# A fitted model's guesses

We ran ML-r2SCAN with HSE06 band edges on La vacancy in La2WO5(O2) [P21] (in the growth that favours it most) (remark: further charges may be stable) and found that its charge-state +1 formation energy (EF at the VB maximum) is 2.89 eV.